At the ML-HSE06 level, the (01-12) facet of rhombohedral VReO3 (No. 148) (from the bulk band edges) shows an ionization potential of 4.5 eV. At the ML-r2SCAN+rVV10 level, triclinic In3NaRb3KI8 (No. 1) shows an estimated band-gap energy of 2.6 eV. At the ML-r2SCAN level, amorphous Sr34Si32Al30Ti4 oxynitride with 34% N (remark: a learned potential made the glass) shows an estimated electronic gap counting tail states of 2.8 eV. At the ML-r2SCAN+rVV10 with HSE06 band edges level, single-layer PtTe2 supported on Ni(100) (remark: this method failed a lab check) shows an electron injection barrier of 1.0 eV. According to ML-HSE06, tetragonal Al2Zr3O (No. 127) has an estimated band-gap energy of 0.0 eV. At the ML-r2SCAN level, a-TaSiOxNy (Ta:Si = 69:31, O:N = 65:35) (remark: a learned potential made the glass) shows an estimated electronic gap counting tail states of 2.4 eV. At the ML-r2SCAN level, trigonal Ga7Fe8Ge5 (No. 162) shows an estimated band-gap energy of 0.0 eV. At the ML-HSE06 level, ReTeSe (F-43m) shows an estimated band-gap energy of 0.6 eV.